Estimates, from a fitted model

For each compound: ML-estimated lattice parameter c [Å]; ML-estimated thermal conductivity [W/(cm K)]; ML-estimated melting temperature T_m [kelvin]; ML-estimated bulk modulus [GPa]; ML-estimated volume per atom [Å³]
FeGa2S3.9Se0.1 (space group P-3m1) | 12.2, 0.0360, 1300, 43.3, 20.1
Ba2CoO2Br2 (space group I4/mmm) | 18.3, 0.0180, 1300, 44.4, 22.1
Ce3N4 (space group R-3m) | 12.2, 0.0472, 2000, 133, 15.64
Cr0.5Mo0.5Si2 (space group P6/mmm) | 7.6, 0.105, 1900, 190, 12.69
AlCuO4Sc (space group R-3m) | 15.4, 0.065, 1800, 165, 10.49
I5C4PdSeO3F3 (space group R-3) | 10.4, 0.0109, 450, 9.4, 25.2
Y5AuO2 (space group I4/mcm) | 9.2, 0.0293, 1800, 102, 20.3
As0.75BiP0.25O4 (space group I41/a) | 12.2, 0.0182, 1200, 128, 12.85